Estimates, from a fitted model

Columns: ML-estimated Debye temperature [K]; ML-estimated coefficient of linear thermal expansion [10⁻⁶ K⁻¹]; ML-estimated temperature of fusion [K]; ML-estimated volume per atom [Å³ per atom]; ML-estimated formation enthalpy [eV/atom]
BaSi3Cu: 410 13.5 1316 19.67 -0.33
YSbSe: 270 13.9 1795 25.1 -1.52
intermetallic Rh0.83Ru0.17: 480 8.1 2069 13.71 0.01
TaMnAu: 280 9.5 1879 15.99 -0.16
RbBr0.2Cl0.8: 160 38.1 958 36.9 -2.20
intermetallic MnRuBi3: 120 14.8 853 24.6 -0.05
palladium oxide (Pd5O): 250 12.0 1388 13.70 -0.20
intermetallic RbTi3Pt9: 260 10.9 1908 16.54 -0.72
GdSbTe: 230 14.1 1760 28.2 -1.26
intermetallic Ir3Bi14: 120 14.5 737 29.3 -0.03
Bi2Te2.79Se0.21: 160 15.5 853 33.4 -0.17
Yb0.9Er0.1TeCu4: 240 15.5 1353 16.76 -0.41
CuF6Ge: 330 18.9 798 12.22 -2.39
DySb2Pt3: 200 11.2 1632 20.0 -0.83
cubic intermetallic Ag4InTm (F-43m, #216): 230 17.7 1177 19.18 -0.27
RhB2: 590 7.7 1771 8.92 -0.26